Q: What does ML-r2SCAN shifted to the HSE06 gap give for Cs5F6Na (C2/m, #12)?
A: The direct absorption edge (α = 1 μm⁻¹) is 7.59 eV.

Task: estimate the ML-r2SCAN shifted to the HSE06 gap result for Tl2Ni3PtS6 (P-3m1).
Answer: direct absorption edge (α = 1 μm⁻¹) 1.82 eV